1. Cs3PaF8 (I4/mmm): ML-r²SCAN + spin-orbit coupling valence spin splitting coefficient α 0.0000 eV Å
2. orthorhombic KNiPaS₃ (Cmcm): ML-r²SCAN + spin-orbit coupling valence spin splitting coefficient α 0.0000 eV Å
3. monoclinic Rb₂Sn₂S₅ (C2/c): ML-r²SCAN + spin-orbit coupling valence spin splitting coefficient α 0.0000 eV Å
4. orthorhombic Na₅Li₅At₂Br₂N₂ (Amm2): ML-r²SCAN + spin-orbit coupling valence spin splitting coefficient α 0.1059 eV Å
5. monoclinic BaCa₂TiCuF₁₃ (C2/m): ML-r²SCAN + spin-orbit coupling valence spin splitting coefficient α 0.0000 eV Å
6. trigonal RuScF₇ (P-3): ML-r²SCAN + spin-orbit coupling valence spin splitting coefficient α 0.0000 eV Å
7. triclinic O₂₄H₂₈N₂ (P-1): ML-r²SCAN + spin-orbit coupling valence spin splitting coefficient α 0.0000 eV Å
8. tetragonal MgCl₂ (I-42d): ML-r²SCAN + spin-orbit coupling valence spin splitting coefficient α 0.0774 eV Å
9. monoclinic Ba₃Ac₂UN₆ (C2/m): ML-r²SCAN + spin-orbit coupling valence spin splitting coefficient α 0.0000 eV Å
10. Lu(OH)2Cl (P21/m): ML-r²SCAN + spin-orbit coupling valence spin splitting coefficient α 0.0000 eV Å
11. orthorhombic K₈Pa₈Se₂₁S₃ (P2₁2₁2): ML-r²SCAN + spin-orbit coupling valence spin splitting coefficient α 0.0700 eV Å
12. orthorhombic YNbCo₂Sb₂ (Pmn2₁): ML-r²SCAN + spin-orbit coupling valence spin splitting coefficient α 0.0914 eV Å
13. BaGaH5 (Pnma): ML-r²SCAN + spin-orbit coupling valence spin splitting coefficient α 0.0000 eV Å
14. triclinic GdYAl₃HO₈ (P-1): ML-r²SCAN + spin-orbit coupling valence spin splitting coefficient α 0.0000 eV Å
15. orthorhombic Cs₁₆Tl₃Br₁₂Cl₉ (P222₁): ML-r²SCAN + spin-orbit coupling valence spin splitting coefficient α 0.0862 eV Å
16. rhombohedral Li₄BaAs₂ (R-3m): ML-r²SCAN + spin-orbit coupling valence spin splitting coefficient α 0.0000 eV Å
17. trigonal Li₂RaZn(PO₄)₂ (P-3): ML-r²SCAN + spin-orbit coupling valence spin splitting coefficient α 0.0000 eV Å
18. triclinic Sn₈H₂Si₅N₅O₉ (P-1): ML-r²SCAN + spin-orbit coupling valence spin splitting coefficient α 0.0000 eV Å
19. orthorhombic Cu₂GeTeS₂ (Imm2): ML-r²SCAN + spin-orbit coupling valence spin splitting coefficient α 0.6297 eV Å
20. C9H7N3 (P-1): ML-r²SCAN + spin-orbit coupling valence spin splitting coefficient α 0.0000 eV Å
21. orthorhombic Zn₂(PO₄)(OH) (Pnnm): ML-r²SCAN + spin-orbit coupling valence spin splitting coefficient α 0.0000 eV Å
22. triclinic C₁₉H₁₆FN₃O (P-1): ML-r²SCAN + spin-orbit coupling valence spin splitting coefficient α 0.0000 eV Å
23. triclinic Si₂₂H₁₈Fe₄N₄O₈ (P-1): ML-r²SCAN + spin-orbit coupling valence spin splitting coefficient α 0.0000 eV Å
24. C6H26N4O10S2 (P-1): ML-r²SCAN + spin-orbit coupling valence spin splitting coefficient α 0.0000 eV Å